At the ML-HSE06 level, monoclinic Y2GeTe (Pm) shows an estimated E_gap of 0.00 eV. At the ML-HSE06 level, tetragonal Sb12MnS20 (I-4) shows an estimated E_gap of 1.86 eV. According to ML-HSE06, K8Mn3Ta5O24 (R-3m) has an estimated E_gap of 0.26 eV. According to ML-HSE06, tetragonal ordered Li2Mg0.875Zn0.125GeO4 (I-4) has an estimated E_gap of 5.51 eV. According to ML-HSE06, hexagonal Mn3CuN (P-6m2) has an estimated E_gap of 0.00 eV. According to ML-HSE06, tetragonal Zr2TiSe2 (I4/mmm) has an estimated E_gap of 0.00 eV. According to ML-HSE06, triclinic C11H5CaCl2F5N (P-1) has an estimated E_gap of 3.17 eV. At the ML-GW (G0W0@HSE06) level, tetragonal Na2Ba2O3 (I4/mmm) shows an estimated E_gap of 4.18 eV. According to ML-HSE06, triclinic C10H12ZnN3O6 (P-1) has an estimated E_gap of 4.29 eV. At the ML-HSE06 level, Cs3Tl2Bi2Au3Se10 (P4/mbm) shows an estimated E_gap of 1.38 eV. According to ML-GW (G0W0@HSE06), trigonal ScAuGe (P-3m1) has an estimated E_gap of 0.16 eV. According to ML-HSE06, triclinic C36H28CuN2O2 (P-1) has an estimated E_gap of 2.57 eV. According to ML-DD-r2SCANH with spin-orbit coupling, cubic ZnCoTe (F-43m) has an estimated E_gap of 0.63 eV. According to ML-HSE06, GeBeP2 (I-42d) has an estimated E_gap of 1.55 eV. At the ML-HSE06 level, trigonal LaBiO2S (P3m1) shows an estimated E_gap of 3.17 eV. According to ML-HSE06 with spin-orbit coupling, tetragonal Cs6Hg2PbBr6F6 (I4/mmm) has an estimated E_gap of 2.76 eV.